Estimated by a model fitted to DFT

R-3c LaCuO3 (01-12)/Pna21 CdP2 (100)
functional: surrogate r2SCAN+rVV10
remark: this method failed a lab check: work of separation
work of interfacial separation: 2.43 J m-2